Estimates, from a fitted model

For each compound: ML-estimated refractive index; ML-estimated shear modulus μ [GPa]
nickel(II) bromate (Ni(BrO3)2): 1.8 21
CaTiB2O6: 1.9 65
KSrH6N3: 1.6 15
Al4Bi2S9: 2.6 22
OH4HgCl3: 1.7 5.3
RbHgCl3: 1.8 10
MgWO5H2: 1.8 32
Lu2Bi3Se7I: 3.7 19
Rb2RuF6: 1.5 12
Sr0.05Ca0.98Mg0.115Mn0.84Fe0.015C2O6: 1.7 41
HgH4SO6: 1.6 11
BaCl2H12O6: 1.5 10
KNaSeO4: 1.5 17
Cl4FV: 2.0 5.7
K6O23Sb12Si: 2.0 15
TaNF2: 2.1 45